These calculated values have been blurred a little, so none is exact

Task: estimate the approximate HSE result for a complex of gallium-site tin and nitrogen-site carbon (SnGa–CN) in wurtzite GaN.
Answer: transition level ε(0/1+) measured from the VBM 0.36 eV

Task: estimate the approximate HSE result for carbon-site chlorine (ClC) in 4H-SiC (#186).
Answer: transition level ε(2+/3+) measured from the VBM 1.53 eV

Task: estimate the approximate HSE result for Ca on Zr's site next to N on O's site in monoclinic ZrO2 (P21/c).
Answer: transition level ε(1+/2+) measured from the VBM 1.79 eV

Q: What does approximate HSE give for Ca on Al's site next to interstitial H in α-Al2O3 (R-3c)?
A: The transition level ε(1+/2+) measured from the VBM is 0.2 eV.